{"formula": "SrCu₂S₂", "sg": "Pmm2", "case": "Cu vacancy (V_Cu) diffusion, ion charge: 1, path: the easiest", "xc": "ML-HSE06 on a learned potential's paths", "activation energy for migration [eV]": 0.49}
{"formula": "Sr₄SiAs₂Se₂", "sg": "Fmm2", "xc": "ML-r2SCAN+rVV10", "hole effective mass [m_0]": 0.96}
{"formula": "film of TiN(001) on Al-ended AlB₂(0001)", "xc": "ML-r2SCAN+rVV10", "remark": "this method failed a lab check", "work of interfacial separation per unit area [J/m^2]": 1.56}
{"formula": "Ag₂CdGeSe₃S", "sg": "Cm", "case": "Ag vacancy", "xc": "ML-HSE", "remark": "further charges may be stable", "acceptor ionization energy (-/0) [eV]": 0.06}